ML-r²SCAN+U on a learned potential's paths gives migration of the O vacancy in W2Co2LaSr3O12 [P1] (ion charge: -2, path: the easiest) a migration barrier of 1.15 eV.
ML-r²SCAN on a learned potential's paths gives migration of the F vacancy in ZrHf2GeF16 [Pbcm] (ion charge: -1, path: the easiest) a migration barrier of 0.43 eV.
ML-HSE06 on a learned potential's paths gives Lu migration by the vacancy mechanism in LuVO4 [P2/c] (charge: 3, path: the easiest) a migration barrier of 2.49 eV.
ML-r²SCAN on a learned potential's paths predicts that migration of the B vacancy in Rh5Ga2GeB2 [P4/mbm] (path: the easiest) has a migration barrier of 1.94 eV.
ML-r²SCAN on a learned potential's paths gives migration of the Si interstitial in SnK2Si3As6 [C2/c] (ion charge: 2, path: the easiest) a migration barrier of 0.65 eV.
ML-r²SCAN+rVV10 on a learned potential's paths gives P migration by the interstitial mechanism in Bi2SbP [P-4m2] (path: the easiest) a migration barrier of 0.47 eV.
ML-HSE06 on a learned potential's paths predicts that migration of the Ag vacancy in Ag4Ga3Cd8AlSe16 [P21/c] (ion charge: 1, path: the easiest) has a migration barrier of 0.86 eV.
ML-r²SCAN on a learned potential's paths predicts that Ga migration by the interstitial mechanism in Ti4Ga5Al [P4/m] (path: the easiest) has a migration barrier of 0.29 eV.
ML-r²SCAN+rVV10 on a learned potential's paths gives migration of the Al vacancy in AlInSb2 [P-4m2] (ion charge: 3, path: the easiest) a migration barrier of 1.80 eV.
ML-HSE06 on a learned potential's paths gives migration of the Lu vacancy in Lu2Ge2Te7 [Fd-3m] (ion charge: 3, path: the easiest) a migration barrier of 1.29 eV.
ML-HSE06 on a learned potential's paths predicts that migration of the O vacancy in Mn3ZrMg4O12 [I4mm] (ion charge: -2, path: the easiest) has a migration barrier of 1.08 eV.
ML-HSE06 on a learned potential's paths gives migration of the Rb vacancy in YRbS2 [P63/mmc] (ion charge: 1, path: the easiest) a migration barrier of 0.55 eV.
ML-HSE06 on a learned potential's paths predicts that migration of the O vacancy in Ta2BaO6 [C2/m] (ion charge: -2, path: the easiest) has a migration barrier of 0.73 eV.
ML-HSE06 on a learned potential's paths predicts that migration of the S vacancy in Mg3CaS4 [I-42m] (ion charge: -2, path: the easiest) has a migration barrier of 0.97 eV.
ML-r²SCAN+U on a learned potential's paths gives O migration by the vacancy mechanism in CaLaNiO4 [I4mm] (path: the easiest) a migration barrier of 0.69 eV.
ML-r²SCAN on a learned potential's paths predicts that migration of the Mo vacancy in Mo5Ge3 [P-42m] (path: the easiest) has a migration barrier of 2.17 eV.
ML-r²SCAN on a learned potential's paths predicts that Mn migration by the interstitial mechanism in Mg2Mn3Si [R-3m] (path: the easiest) has a migration barrier of 0.53 eV.
ML-r²SCAN+rVV10 on a learned potential's paths predicts that migration of the Cu interstitial in CuK2As [Cmcm] (ion charge: 1, path: the easiest) has a migration barrier of 0.36 eV.
ML-r²SCAN+rVV10 on a learned potential's paths predicts that migration of the Ag vacancy in AgHoBaTe3 [Cmcm] (ion charge: 1, path: the easiest) has a migration barrier of 1.42 eV.
ML-r²SCAN on a learned potential's paths gives migration of the O vacancy in C5H11O6P [P-1] (ion charge: -2, path: the easiest) a migration barrier of 0.91 eV.
ML-r²SCAN on a learned potential's paths predicts that migration of the O vacancy in IrSrO3 [R-3m] (path: the easiest) has a migration barrier of 1.92 eV.
ML-r²SCAN on a learned potential's paths predicts that migration of the C vacancy in Mo3Cr2V3C8 [P-6m2] (path: the easiest) has a migration barrier of 2.43 eV.
ML-HSE06 on a learned potential's paths predicts that migration of the Be interstitial in zinc-blende BeO (ion charge: 2, path: the easiest) has a migration barrier of 0.58 eV.
ML-r²SCAN on a learned potential's paths gives O migration by the interstitial mechanism in Mg4Zn11Cu6O21 [Cmmm] (charge: -2, path: the easiest) a migration barrier of 1.23 eV.